ML-r2SCAN+U, with PBEsol+U's ε∞ gives orthorhombic Ni6OF11 (space group Amm2) a total (electronic + ionic) dielectric constant of 6.28.

ML-DFT-HSE06 gives Ba2BiIrO6 (space group C2/m) an estimated VBM–CBM gap of 1.05 eV.

ML-DFT-r2SCAN predicts that MoPt in contact with a-SiO2 (remark: a learned potential made the glass; this method failed a lab check) has an effective gate work function φ_m,eff of 4.58 eV.

ML-r2SCAN+rVV10 gives amorphous 35.1Al2O3·55.4SnO2·9.5MgO (remark: a learned potential made the glass) a formation energy of -2.51 eV per atom.